All values below are estimates from a machine-learned model of what the named method would give, not calculations or measurements. Some random noise has been added.

Based on surrogate HSE06, the neutral complex binding energy for the first-neighbour pair formed by the Zn adatom and substitutional C on the Se site in monolayer WSe2 is estimated at about 2.4 eV.
The surrogate HSE06 value of the pairwise binding energy for the first-neighbour pair formed by one Sc atom in an interstitial position and one Te atom in place of a host O atom in bixbyite Y2O3 (remark: all defects neutral) is about 0.45 eV.
Surrogate HSE06 puts the pairwise binding energy for Bi on the Ga sublattice in the first coordination shell of one O atom in place of a host N atom in wurtzite GaN (remark: all defects neutral) at about 1.7 eV.
Surrogate HSE06 puts the pair dissociation energy (energy needed to split the neutral pair into isolated neutral defects) for one N atom in an interstitial position and a single P atom replacing Ca in adjacent positions in the fluorite CaF2 lattice at 5.6 eV.
Q: What is the surrogate HSE06 neutral binding energy (referenced to the two isolated neutral defects, positive if pairing is favoured) for zinc-blende AlAs containing an empty Al lattice site and an interstitial Au atom as nearest neighbours? A: 2.83 eV.
The surrogate HSE06 value of the pairing energy (isolated neutral defects minus neutral pair, positive if bound) for a pair of adjacent defects in bulk 2H-MoS2 comprising substitutional Ag on the Mo site and an interstitial Ag atom is 1.4 eV.
Checked the surrogate HSE06 pair binding strength (energy by which the neutral pair lies below its separate neutral constituents) for substitutional Ru on the Ti site and the Au_i defect on neighbouring sites in anatase TiO2 and got 0.7 eV.
Note on Ga substituting for B adjacent to Co at an interstitial site in zinc-blende BAs: neutral binding energy (referenced to the two isolated neutral defects, positive if pairing is favoured) with surrogate HSE06 is about 0.8 eV.
As for the first-neighbour pair formed by an interstitial Co atom and the S interstitial in diamond (remark: all defects neutral), the binding energy with surrogate HSE06 comes out at 6.35 eV.
The surrogate HSE06 prediction for the pair binding strength (energy by which the neutral pair lies below its separate neutral constituents) of a single Zn atom replacing In and Ba substituting for Ga on neighbouring sites in InGaAs2 is 0.50 eV.
The surrogate HSE06 value of the defect-pair binding energy (all species neutral, positive for attraction) for the Cl-on-O substitution with one S atom in an interstitial position as its nearest neighbour in hexagonal La2O3 is 2.60 eV.
The entry for the first-neighbour pair formed by an extra vanadium atom on the monolayer and one N atom in place of a host Se atom in monolayer MoSe2 (remark: all defects neutral) records the surrogate HSE06 binding energy as 2.0 eV.
The surrogate HSE06 number for the neutral-pair binding energy (positive when the pair is more stable than its separate neutral parts) of the nearest-neighbour configuration of an interstitial Au atom and the Pt interstitial in β-Ga2O3 is 2.6 eV.
